crystal; space group; system; functional; remark; result
U5Mo; P6mm; neutral Mo vacancy, Mo-rich; ML-r²SCAN; -; formation enthalpy 2.23 eV
monolayer PdSe2 in contact with Ag (110); -; -; ML-r2SCAN+rVV10; -; unrelaxed work of adhesion 1.00 J/m²
AgNb0.75Sb0.25O3/LaAlO3 heterojunction grown on PrScO3(001); -; -; an ML model of a dielectric-dependent hybrid+SOC; this method failed a lab check; VBM of AgNb0.75Sb0.25O3 relative to LaAlO3 0.48 eV
KLi2OsBr8; P2/m; -; ML-r2SCAN+rVV10; -; estimated band-gap energy 0.39 eV
H3ReO2(BN)4; P-1; -; ML-r²SCAN; without LO-TO splitting; top zone-centre optical mode 2709 cm^-1
Pt9AuCa2; P4/mmm; -; ML-r²SCAN; -; plasma frequency ω_p 4.41 eV
ZnHgSi2P4; I-4; -; ML-r²SCAN; without LO-TO splitting; top zone-centre optical mode 485 cm^-1
Mg4MnPt5; P4/mmm; -; ML-r²SCAN; -; bulk resistivity at room temperature 6.4 uOhm cm
Pd8Pt2Sn; C2/m; (31-2) surface; ML-r²SCAN; -; work function φ 5.14 eV
Y2(VO4)(PO4); P-1; -; ML-DD-r2SCANH with spin-orbit coupling; -; estimated band-gap energy 5.89 eV
interface between BeSi and amorphous Al2O3; -; -; ML-r²SCAN; "a learned potential made the glass; this method failed a lab check"; effective workfunction Φ_eff 3.76 eV
Ge impurity in Cu at T = 500 K; -; -; ML-r²SCAN; -; free energy change per solute atom on segregation from the bulk to grain boundaries -0.39 eV
(010) Sm3Rh surface; Pnma; -; an ML model of the study of adsorption in HSE06+D4 (starting from r2SCAN's structures); -; H* adsorption energy ΔE_ads (hybrid DFT, HSE06+D4) -1.12 eV
monolayer h-BN in contact with Ta2Se; -; -; ML-r2SCAN+rVV10; -; unrelaxed work of adhesion 0.30 J/m²
Sr6IrGa2Au; P2_1/c; -; ML-r²SCAN; -; estimated band-gap energy 0.00 eV
a-Si-Mg-Ta-O (cation ratio Si:Mg:Ta = 45:40:15); -; -; an ML model of a learned potential; -; ρ 3.59 g/cc
Hf2SSi2; Pbam; -; ML-r²SCAN; -; bulk modulus 136 GPa
Sr4Al6WO16; I-43m; -; ML-r²SCAN; -; high-frequency dielectric constant ε_∞ (r2SCAN) 2.63
La4HfPbNb2O6N6; P1; (1-11) surface; ML-r²SCAN; -; surface energy per unit area 1.27 J/m²
RbTiF5; P2_1/c; -; ML-PBE0; -; estimated band-gap energy 7.58 eV
V3SnN; P6_3/mmc; -; ML-r²SCAN; -; modulus of rigidity 68 GPa
YPt3 (111) (Pm-3m) deposited on Al2O3 (01-12) (R-3c); -; -; ML-r2SCAN+rVV10; this method failed a lab check; W_sep 1.64 J/m²
Ga2O3 (01-12) (R-3c)/AlSb (100) (F-43m) heterostructure, fit 2; -; -; ML-r2SCAN+rVV10 with HSE06 band edges; -; VBM of Ga2O3 relative to AlSb -3.80 eV
a-Y27.5B16.1O38.3N18; -; -; ML-r2SCAN+rVV10; a learned potential made the glass; Young's modulus of elasticity 100 GPa